# Properties predicted by machine learning for possibly hypothetical materials (not calculations)

| crystal | symmetry | system | method | remark | result |
|---|---|---|---|---|---|
| interface of AlAs1−xSbx (x = 0.875) with MgS0.1875Se0.3125Te0.5, coherently strained to (001)-oriented AlSb | - | - | ML-HSE06 with spin–orbit coupling | this method failed a lab check | valence-band offset (AlAs0.125Sb0.875 minus MgS0.1875Se0.3125Te0.5) 1.4 eV |
| Al3InCo2O8 | Fd-3m, #227 | fluorine dopant on an oxygen site | ML-HSE | further charges may be stable | ε(+/0) − Ev 3.7 eV |
| film of LaZn5 on O-terminated diamond(110) | - | - | ML-r²SCAN | - | specific interfacial energy -1.1 J/m² |
| BTe2(20-1) slab | C2/m, #12 | - | ML-r2SCAN+rVV10 | - | work function 4.7 eV |
| ScF3(100)/CdTe(100) | - | - | ML-r2SCAN+rVV10 with HSE06 band edges | - | valence-band offset (ScF3 minus CdTe) -6.0 eV |
| YCd3 | Cmcm | - | ML-r²SCAN | - | intrinsic resistivity at 300 K 19 micro-ohm cm |
| SrSnAs2 | Pmm2, #25 | - | ML-r²SCAN | - | intrinsic resistivity at 300 K 76 micro-ohm cm |
| Mg4ZnTe5(11-20) slab | R3m, #160 | - | an ML model of the study of adsorption in HSE06+D4 (starting from r2SCAN+rVV10's structures) | - | ΔE_O* (HSE06+D4) 0.7 eV |
| BaRu2Al2 | P4/mbm | - | ML-r²SCAN | - | predicted E_gap 0.0 eV |
| monolayer WSSe (Se side down) on AuIn2(111) | - | - | ML-r2SCAN+rVV10 with HSE06 band edges | this method failed a lab check | n-type SBH 0.9 eV |
| Fm-3m Cs2SnCl6(111) on P2/c InTaO4(110) | - | - | ML-r2SCAN+rVV10 with HSE06 band edges | - | valence-band offset (Cs2SnCl6 minus InTaO4) -0.5 eV |
| AlIn5Ni3Rh9(01-15) slab | R-3m, #166 | - | an ML model of the study of adsorption in HSE06 (starting from r2SCAN's structures) | - | DFT-HSE06 adsorption energy of atomic hydrogen -0.8 eV |
| crystalline Ta3Mo/Al2O3, with 2 O/nm² at the interface | - | - | ML-r²SCAN | a learned potential made the glass | ideal work of separation with unrelaxed surfaces 2.5 J/m² |
| ZnGe7P12 | R-3, #148 | - | ML-r²SCAN | - | average electron effective mass 0.6 m0 |
| Cu3Sc2AlO6 | P6_322, #182 | single Cu ↔ Al site swap, charge: 0 | ML-r²SCAN | - | site-exchange energy for two neighboring atoms 2.1 eV |
| Be9Al4V2Ni3 | P-3m1, #164 | - | ML-r²SCAN | - | bulk modulus 144 GPa |